# Values estimated by a neural network for possibly hypothetical materials (not calculations)

ML-r²SCAN+rVV10 run on Ag4Br3Cl (space group P1) finished: effective mass of electrons = 0.29 m₀
ML-DFT (r2SCAN) run on TlLaMoO6 (space group P-31c) finished: effective mass of electrons = 0.93 m₀
ML-r²SCAN+rVV10 run on AgRbSeCl₆ (space group R3c, rhombohedral) finished: effective mass of electrons = 1.26 m₀
ML-DFT (r2SCAN) run on Sr4H12PdPt (space group Cmce) finished: effective mass of electrons = 0.65 m₀